{"compound": "PdTe2/ML GaTe junction", "method": "ML-r2SCAN+rVV10", "unrelaxed interfacial cleavage energy [J/m2]": 0.3}
{"compound": "monolayer PdS2 on Sc(10-10)", "method": "ML-r2SCAN+rVV10", "unrelaxed interfacial cleavage energy [J/m2]": 7.2}